Surrogate-model predictions

1. theta-Al₂O₃ (C2/m, #12), Ti(Al)-Liᵢ pair: ML-estimated HSE06 hybrid DFT (remark: shallow levels aren't counted) (+1/+2) charge transition level above the VBM 3.02 eV
2. alpha-quartz SiO₂, Se(O)-Sn(Si) pair: surrogate HSE06 hybrid DFT E_bind (Se(O)[0] + Sn(Si)[-1] → (Se(O)–Sn(Si))[-1], positive = bound) 0.78 eV
3. ceria (CeO₂) (Fm-3m, #225), I(O)-Te(O) pair: ML-HSE06 hybrid DFT (remark: shallow levels aren't counted) (+3/+5) charge transition level above the VBM 0.91 eV
4. hexagonal La₂O₃, interstitial Sr diffusion, q = +2: surrogate HSE06 hybrid DFT migration barrier 1.35 eV
5. zincblende BN, Mg(B)-v(B) pair: surrogate HSE06 hybrid DFT E_bind (Mg(B)[0] + v(B)[0] → (Mg(B)–v(B))[0], positive = bound) 2.29 eV
6. InGaZnO₄ (P2/m, #10), O(Zn)-Si(Zn) pair, ordered alloy: estimated HSE06 hybrid DFT E_bind (neutral pair from neutral constituents, positive = bound) 2.3 eV
7. 4H-SiC (P63mc), Sn on C's site next to interstitial Si: ML-estimated HSE06 hybrid DFT E_bind (Sn(C)[+1] + Siᵢ[+2] → (Sn(C)–Siᵢ)[+3], positive = bound) 0.17 eV
8. fcc Ag, vacancy-assisted diffusion of substitutional vanadium on Ag sites: ML-estimated r2SCAN meta-GGA migration barrier 0.56 eV
9. zincblende Si₀.₅Ge₀.₅, Sn(Ge)-v(Ge) pair, ordered alloy: ML-HSE06 hybrid DFT (remark: shallow levels aren't counted) (-2/-1) charge transition level above the VBM 0.72 eV
10. cuprite Cu₂O, interstitial Co diffusion, q = +3: estimated HSE06 hybrid DFT migration barrier 0.95 eV
11. rutile SnO₂, C(O)-Nb(Sn) pair: ML-estimated HSE06 hybrid DFT (remark: shallow levels aren't counted) (+5/+7) charge transition level above the VBM 0.9 eV
12. C-type Y₂O₃, N(O)-W(Y) pair: estimated HSE06 hybrid DFT E_bind (N(O)[-1] + W(Y)[+2] → (N(O)–W(Y))[+1], positive = bound) 1.82 eV
13. beta-Ga₂O₃, N(O)-Cᵢ pair: ML-predicted HSE06 hybrid DFT E_bind (neutral pair from neutral constituents, positive = bound) 2.13 eV
14. wurtzite GaN, pair made of N-site As and interstitial vanadium: ML-predicted HSE06 hybrid DFT (remark: shallow levels aren't counted) (0/+1) charge transition level above the VBM 2.93 eV
15. orthorhombic Si₂N₂O, interstitial Sn diffusion, q = 0: surrogate r2SCAN meta-GGA migration barrier 0.93 eV
16. cubic In₂O₃, Be(In)-Clᵢ pair: surrogate HSE06 hybrid DFT E_bind (Be(In)[0] + Clᵢ[+1] → (Be(In)–Clᵢ)[+1], positive = bound) 0.94 eV
17. HfZrO4 (Pc), Sr on Hf's site next to Zn on Zr's site, an ordered alloy: surrogate HSE06 hybrid DFT (remark: shallow levels aren't counted) (-2/-1) charge transition level above the VBM 1.31 eV
18. fluorite-type CaF₂, interstitial Ga diffusion, q = +1: estimated r2SCAN meta-GGA migration barrier 1.1 eV
19. o-HfO₂ (Pca2₁, #29), v(Hf)-v(Hf) pair: surrogate HSE06 hybrid DFT E_bind (v(Hf)[-1] + v(Hf)[0] → (v(Hf)–v(Hf))[-1], positive = bound) 1.49 eV
20. zinc monoxide, pair made of K on the Zn site and N on the O site: surrogate HSE06 hybrid DFT E_bind (K(Zn)[-1] + N(O)[+3] + h⁺ → (K(Zn)–N(O))[+3], positive = bound) 2.87 eV
21. anatase TiO₂, interstitial As diffusion, q = +3: surrogate r2SCAN meta-GGA migration barrier 1.46 eV
22. zinc-blende AlAs (F-43m), Ti on Al's site next to a vacancy of As: surrogate HSE06 hybrid DFT E_bind (Ti(Al)[0] + v(As)[-1] → (Ti(Al)–v(As))[-1], positive = bound) 0.96 eV
23. cubic diamond (C), pair made of a substitutional Se atom and interstitial vanadium: ML-predicted HSE06 hybrid DFT (remark: shallow levels aren't counted) (-1/0) charge transition level above the VBM 4.72 eV
24. YOF (R-3m), Hf migration by the interstitial mechanism, rhombohedral, charge +2: ML-r2SCAN meta-GGA migration barrier 2.13 eV